Predictions of a model fitted to DFT for real and hypothetical materials (not simulated directly):

ML-r2SCAN+SOC gives TaH<sub>6</sub>Hf<sub>2</sub>O<sub>2</sub>Br<sub>3</sub> [P-1] a r²SCAN energy gap with spin-orbit interaction of 2.2 eV.
ML-r2SCAN+SOC gives Li<sub>2</sub>Be<sub>5</sub>As<sub>4</sub> [Cmcm] a r²SCAN energy gap with spin-orbit interaction of 1.0 eV.
ML-r2SCAN+SOC gives Na4BeGe2Se6 [C2] a r²SCAN energy gap with spin-orbit interaction of 2.4 eV.
ML-r2SCAN+SOC predicts that I<sub>3</sub>Br [P-1] has a r²SCAN energy gap with spin-orbit interaction of 1.4 eV.